Estimates from a network trained on simulations for materials that may not exist

## ε-GaSe(0001) deposited on tetragonal ZrO2(101)
ML-r2SCAN+rVV10 with HSE06 band edges results
band offset VBM(GaSe) − VBM(ZrO2): 2.6 eV

## Pm-3m BaZrO3(110) on P-4m2 InGaAs2(100) [zincblende (110)], fit 2
ML-r2SCAN+rVV10 with HSE06 band edges results
band offset VBM(BaZrO3) − VBM(InGaAs2): -3.4 eV

## fluorite CaF2(111) deposited on tetragonal ZnP2(001), lattice match 2
ML-r2SCAN+rVV10 with HSE06 band edges results
band offset VBM(CaF2) − VBM(ZnP2): -5.1 eV

## R-3m Sr2NBr(10-14) on Cmcm DyCl3(010)
ML-r2SCAN+rVV10 with HSE06 band edges results
remark: 4f levels left out
band offset VBM(Sr2NBr) − VBM(DyCl3): 3.7 eV

## hexagonal GaS(0001) deposited on hexagonal CdS(0001)A, lattice match 2
ML-r2SCAN+rVV10 with HSE06 band edges results
band offset VBM(GaS) − VBM(CdS): -0.3 eV

## hexagonal CaAgP(10-10) deposited on cubic Ge(110), lattice match 2
ML-r2SCAN+rVV10 with HSE06 band edges results
band offset VBM(CaAgP) − VBM(Ge): 0.1 eV

## rhombohedral GaBO3(10-14) deposited on SrBrF(001) [P4/nmm]
ML-r2SCAN+rVV10 with HSE06 band edges results
band offset VBM(GaBO3) − VBM(SrBrF): -1.2 eV

## orthorhombic CsS(010) deposited on cubic YN(100)
ML-r2SCAN+rVV10 with HSE06 band edges results
band offset VBM(CsS) − VBM(YN): -1.0 eV

## I4/mmm Sm2O2Te(101) on R-3m Bi2Te3(0001)
ML-r2SCAN+rVV10 with HSE06 band edges results
remark: 4f levels left out
band offset VBM(Sm2O2Te) − VBM(Bi2Te3): 0.9 eV

## cubic SiC2N4(110) deposited on cubic InAs(110)
ML-r2SCAN+rVV10 with HSE06 band edges results
band offset VBM(SiC2N4) − VBM(InAs): -2.0 eV

## tetragonal Ba2CaWO6(101) deposited on tetragonal Ba2ZrO4(001)
ML-r2SCAN+rVV10 with HSE06 band edges results
band offset VBM(Ba2CaWO6) − VBM(Ba2ZrO4): -0.1 eV

## monoclinic HfSe3(001) deposited on trigonal ZrSe2(0001)
ML-r2SCAN+rVV10 with HSE06 band edges results
band offset VBM(HfSe3) − VBM(ZrSe2): 0.1 eV

## cubic Xe(100) deposited on chalcopyrite CuAlTe2(001)
ML-r2SCAN+rVV10 with HSE06 band edges results
band offset VBM(Xe) − VBM(CuAlTe2): -2.0 eV

## tetragonal Ca4As2O(101) deposited on cubic SiC2N4(111)
ML-r2SCAN+rVV10 with HSE06 band edges results
band offset VBM(Ca4As2O) − VBM(SiC2N4): 2.9 eV

## rhombohedral MgTiO3(0001) deposited on rhombohedral Al2O3(01-12), lattice match 2
ML-r2SCAN+rVV10 with HSE06 band edges results
band offset VBM(MgTiO3) − VBM(Al2O3): -0.7 eV

## rhombohedral Al2O3(01-12) deposited on tetragonal FeGa3(101)
ML-r2SCAN+rVV10 with HSE06 band edges results
band offset VBM(Al2O3) − VBM(FeGa3): -4.0 eV